Approximate values from a learned model for real and hypothetical materials:

ML-DFT (r2SCAN) run on tetragonal Ba1 Cu6 Ga8 La3 Pt2 (P-4m2) finished: elastic constant (C33) = 109 GPa
ML-r2SCAN+rVV10 run on Hf7H7IO2 (P21) finished: elastic constant (C33) = 157 GPa